Rough figures, taken from calculations and perturbed at random.

Within approximate r2SCAN, the upper bound on the migration barrier (in all three dimensions) for Ag diffusing interstitially in α-quartz silicon(IV) oxide (P3221, q = +1) comes to about 0.6 eV.
Q: What is the approximate HSE06 metastable transition level above valence band (0/-1) for N on O's site next to Ti on Hf's site in monoclinic HfO2 (P21/c)? A: 1.35 eV.
The table lists the approximate HSE06 binding energy (positive if they attract) (La_Zr(-1) + Si_Zr(+1) → La_Zr–Si_Zr(0)) for a Si-on-Zr substitution adjacent to a La-on-Zr substitution in m-zirconium(IV) oxide as about 1.1 eV.
If approximate HSE06 is used for B diffusing interstitially in zinc-blende gallium monoarsenide (F-43m, q = -1), the resulting migration barrier (in all three dimensions) is 1.14 eV.
Approximate r2SCAN+rVV10 with HSE06 band edges predicts the valence offset (film less substrate) for MoO3(100) on top of MgGeP2(110) to be about -1.92 eV.
Entry for a Σ3(112) boundary in tungsten, modeled in a 2-fold cell, with B occupying interstitial void 1 and Si substituting for W at the compressed site: approximate r2SCAN (Ansatz, relaxing) segregation energy per defect = about -0.51 eV.
This section concerns the 2D heterostructure MoTeS/HfSe2, whose electron barrier from the lower sheet into the upper in approximate r2SCAN+rVV10 with HSE06 band edges is 0.56 eV.
